amorphous Bi42Zr41Ti17 oxide by ML-r2SCAN+rVV10 (remark: a learned potential made the glass) → mass density ρm 6.72 g/cm^3
Sn₂GeTe₃ (No. 6) by ML-PBEsol+U → electronic dielectric constant 31.7